Estimates from a network trained on simulations for real and hypothetical materials.

amorphous Ge24Al30Se25Te21; ML-r2SCAN+rVV10 (remark: a learned potential made the glass); formation energy E_f -0.42 eV atom⁻¹
Zn2TiO4 in I-42d, substitutional aluminum impurity at the zinc site; ML-HSE06 (remark: further charges may be stable); (0/1+) charge transition level above the VBM 4.24 eV
CuNiSn2P4O16 in P21/m; ML-r2SCAN+U and HSE06; electronic contribution to the dielectric constant 2.92
BiTeRh in Cmce; ML-r2SCAN+rVV10; estimated E_gap 0.00 eV